# Machine-learning estimates for possibly hypothetical materials (not calculations)

Formula & Symmetry & Theory & Result \\
\hline
BSO4F & P3 & ML-r2SCAN, quasi-harmonic to first order & mean linear thermal expansion at 300 K by r2SCAN 18.1 10⁻⁶/K \\
NbV4W5 & P4/mmm & ML-r2SCAN meta-GGA & mean linear thermal expansion at 300 K 5.9 ppm/K \\
Mg4SnB2 & Cm & ML-r2SCAN, quasi-harmonic to first order & mean linear thermal expansion at 300 K by r2SCAN 15.6 10⁻⁶/K \\
SrTi4O9 & Pmmn & ML-r2SCAN meta-GGA & mean linear thermal expansion at 300 K 7.7 ppm/K \\
BAl$_3$P$_4$ & P$\bar{4}$3m & ML-r2SCAN meta-GGA & mean linear thermal expansion at 300 K 3.6 ppm/K \\
Be$_2$Sn$_2$As$_3$P & C2 & ML-r2SCAN meta-GGA & mean linear thermal expansion at 300 K 6.1 ppm/K \\
Nb$_{11}$WB$_{12}$ & Amm2 & ML-r2SCAN, quasi-harmonic to first order & mean linear thermal expansion at 300 K by r2SCAN 5.1 10⁻⁶/K \\
Cs$_2$Pd(BrO$_3$)$_6$ & R$\bar{3}$ & ML-r2SCAN, quasi-harmonic to first order & mean linear thermal expansion at 300 K by r2SCAN 25.8 10⁻⁶/K \\